Machine-learning estimates, not calculations

ML-predicted r²SCAN gives S(i) diffusion in silicon carbide (SiC) (F-43m) (3C, 1+ charge state) a migration barrier of 1.87 eV.
ML-predicted HSE predicts that diffusion of the Ge(Be)-V(Be) complex in beryllium oxide (BeO) (P63mc) (wurtzite, 2- charge state) has a migration barrier of 2.27 eV.
ML-predicted r²SCAN gives diffusion of the F(O)-V(O) complex in scandium oxide (Sc2O3) (Ia-3) (bixbyite, 1+ charge state) a migration barrier of 2.21 eV.
ML-estimated r²SCAN predicts that F migration by the interstitial mechanism in TiO2 (P42/mnm) (rutile, charge -1) has a migration barrier of 0.57 eV.
ML-r²SCAN predicts that diffusion of the F(Ta)-V(Ta) complex in tantalum carbide (TaC) (Fm-3m) (rock-salt) has a migration barrier of 4.48 eV.
ML-predicted r²SCAN gives Cl(i) diffusion in lanthanum oxide (La2O3) (P-3m1) (hexagonal, 1+ charge state) a migration barrier of 1.3 eV.
ML-estimated r²SCAN gives interstitial vanadium diffusion in hafnium silicate (HfSiO4) (I41/amd) (zircon-type, 3+ charge state) a migration barrier of 0.72 eV.
ML-r²SCAN predicts that vanadium migration by the interstitial mechanism in CaF2 (Fm-3m) (fluorite-type, charge +5) has a migration barrier of 2.42 eV.
surrogate r²SCAN gives Pd migration by the interstitial mechanism in Al2O3 (R-3c) (corundum, charge +4) a migration barrier of 4.35 eV.
ML-estimated HSE predicts that diffusion of the Be(C)-V(C) complex in carbon (C) (Fd-3m) (diamond-cubic, 2- charge state) has a migration barrier of 5.23 eV.
estimated r²SCAN predicts that Cr(i) diffusion in silica (SiO2) (P3221) (α-quartz, 3+ charge state) has a migration barrier of 0.48 eV.
estimated r²SCAN gives H(i) diffusion in gallium oxide (Ga2O3) (C2/m) (β-phase, 1- charge state) a migration barrier of 1.04 eV.
estimated r²SCAN predicts that W(i) diffusion in zinc telluride (ZnTe) (F-43m) (zinc-blende, 3+ charge state) has a migration barrier of 1.43 eV.
surrogate r²SCAN predicts that B(i) diffusion in ordered In0.5Ga0.5As (P-4m2) (ordered zinc-blende, 1- charge state) has a migration barrier of 0.97 eV.
ML-predicted HSE gives Ti(i) diffusion in zinc selenide (ZnSe) (F-43m) (zinc-blende, 4+ charge state) a migration barrier of 1.81 eV.
estimated r²SCAN gives Se migration by the interstitial mechanism in BN (F-43m) (zinc-blende, charge 0) a migration barrier of 2.15 eV.